{"formula": "europium aluminum bismuth telluride EuAl6Bi2Te12", "sg": "P1", "xc": "ML-r²SCAN+rVV10", "rigidity modulus [GPa]": 14.1}